Output of a DFT surrogate for materials that may not exist

Ga$_2$S$_4$Zn (space group No. 82), vanadium-for-Zn substitution by ML-r2SCAN with HSE06 band edges (remark: further charges may be stable) => trap level E$_t$ − E$_v$ (+/0) 1.93 eV
Ge$_8$Rh (space group No. 139) by ML-r²SCAN => formation energy 0.09 eV per atom